Estimated by a model fitted to DFT

{"compound": "I4/mmm TiH2(112) on I41/amd WB(001)", "method": "ML-estimated r2SCAN+rVV10", "ideal work of separation [J/m^2]": 3.11}
{"compound": "cubic La₂O₃(110) with a HfGe₂(021) overlayer", "method": "ML-estimated r2SCAN+rVV10", "remark": "this method failed a lab check: work of separation", "ideal work of separation [J/m^2]": 1.02}
{"compound": "RuB₂(001) with a MgPd(111) overlayer", "method": "ML-estimated r2SCAN+rVV10", "ideal work of separation [J/m^2]": 3.07}
{"compound": "CsS(010) with a ScPt(110) overlayer", "method": "ML-estimated r2SCAN+rVV10", "remark": "this method failed a lab check: work of separation", "ideal work of separation [J/m^2]": 1.23}
{"compound": "Al(110) with a ZrAl₃(101) overlayer", "method": "ML-estimated r2SCAN+rVV10", "ideal work of separation [J/m^2]": 2.3}
{"compound": "SrPd₂(111) with a Ca(110) overlayer", "method": "ML-estimated r2SCAN+rVV10", "ideal work of separation [J/m^2]": 1.83}
{"compound": "V₃Si(100) with a monoclinic MoO₂(010) overlayer", "method": "ML-estimated r2SCAN+rVV10", "ideal work of separation [J/m^2]": 3.08}
{"compound": "BeF₂(101̄0) with a Hf₂S(0001) overlayer", "method": "ML-estimated r2SCAN+rVV10", "remark": "this method failed a lab check: work of separation", "ideal work of separation [J/m^2]": 1.3}